According to ML-r2SCAN with hybrid band edges, a film of a-Sm0.8Ba0.2O1.4 on SiGe (remark: a learned potential made the glass; this method failed a lab check; 4f levels left out) has a ΔEc (Sm0.8Ba0.2O1.4 relative to SiGe) of 1.69 eV.
According to ML-r2SCAN with hybrid band edges, a film of a-Er0.6Zr0.4O1.7 on gallium nitride (remark: a learned potential made the glass; this method failed a lab check; 4f levels left out) has a ΔEc (Er0.6Zr0.4O1.7 relative to GaN) of 1.50 eV.